Estimates, from a fitted model

Columns: ML-estimated conduction-band effective mass [m₀]; ML-estimated band gap [eV]; ML-estimated thermal conductivity κ [W/(m K)]; ML-estimated ΔH_f [eV/atom]
SrEu2HgS5: 1.0, 1.89, 1.21, -1.8
Mn<sub>2</sub>BeAs<sub>2</sub>: 1.0, 1.14, 6.0, -0.35
Cd<sub>0.5</sub>Hg<sub>0.5</sub>Te: 0.037, 0.38, 1.27, -0.32
InSb<sub>0.49</sub>As<sub>0.51</sub>: 0.018, 0.13, 8.4, -0.20
CsHgSb: 0.08, 0.48, 0.98, -0.41
K8In10HgS20: 0.33, 2.84, 1.21, -1.0
Cd<sub>1.45</sub>In<sub>1.078</sub>Sc<sub>0.022</sub>Sn<sub>0.45</sub>O<sub>4</sub>: 0.20, 2.91, 3.86, -1.7
TlSb<sub>2</sub>H<sub>5</sub>O<sub>8</sub>: 0.72, 3.65, 1.40, -1.2